# Learned estimates of DFT results for possibly hypothetical materials (not calculations)

With ML-r2SCAN, we obtain for Sr$_{2}$Ce$_{3}$AgO$_{9}$ (strontium cerium silver oxide) (#25) a modulus of rigidity of 49 GPa.
Calculations on La$_{2}$Mn$_{3}$Ga$_{5}$Pd$_{2}$Rh$_{2}$ (#129) with ML-r2SCAN yield an ω$_{p}$ of 2.65 eV.
Calculations on Al$_{35.6}$Y$_{4.4}$O$_{60}$ glass with ML-r2SCAN (remark: a learned potential made the glass) yield a low-frequency dielectric constant of 9.6.
With ML-r2SCAN with HSE06 band edges, we obtain for ZrRu$_{2}$ on top of InGaP$_{2}$(001) (remark: this method failed a lab check) a φ$_{Bn}$ of 0.68 eV.
Calculations on Sr$_{9}$La$_{3}$Mg$_{10}$Te$_{4}$P$_{13}$ (#2) with ML-r2SCAN+rVV10 yield a CBM effective mass of 0.63 mₑ.
With ML-r2SCAN, we obtain for Mg$_{6}$Sc$_{3}$Ga$_{2}$BO$_{15}$ (#2) a m$_{h}$* of 5.0 mₑ.
With an ML model of a dielectric-dependent hybrid + SOC, we obtain for the KNb$_{0.75}$Sb$_{0.25}$O$_{3}$/Ba$_{0.5}$Sr$_{0.5}$ZrO$_{3}$ heterojunction, (001) orientation, at the in-plane lattice constant of BiIn$_{0.5}$Y$_{0.5}$O$_{3}$ (remark: this method failed a lab check) an electron barrier from the first layer into the second layer of 2.23 eV.
Calculations on Ta3Ag18BiP2 (P-3m1) with ML-r2SCAN yield an estimated VBM–CBM gap of 0.00 eV.